Properties predicted by machine learning for materials that may not exist (not first-principles results).

We ran ML-r²SCAN+rVV10 on monoclinic LiAuBr4 (space group P21/m) and found that its elastic stiffness C12 is 10 GPa.

We ran ML-r²SCAN on tetragonal ScPt7Si2 (space group I4/mmm) and found that its elastic stiffness C44 is 69.5 GPa.